Surrogate-model predictions

Crystal; System; Functional; Binding energy (positive if they attract) (La_Ga(0) + C_i(+2) → La_Ga–C_i(+2)) [eV]
zinc-blende gallium arsenide; La dopant on a Ga site neighboring a C interstitial defect (La_Ga–C_i); surrogate DFT-HSE06; 0.46